Approximate values from a learned model for possibly hypothetical materials

When trigonal MgTl7P8Pd40 (P3m1) is calculated with ML-PBEsol + spin-orbit coupling, the phonon-limited resistivity at 300 K is 42.6 μΩ cm.

We ran ML-PBEsol on tetragonal Pd6MnY (P4/mmm) and found that its phonon-limited resistivity at 300 K is 18.4 μΩ cm.

When trigonal GeSbTe (P-3m1) is calculated with ML-r2SCAN, the phonon-limited resistivity at 300 K is 84 μΩ cm.

When monoclinic Sc2ZrCeSiP (Pm) is calculated with ML-r2SCAN, the phonon-limited resistivity at 300 K is 96 μΩ cm.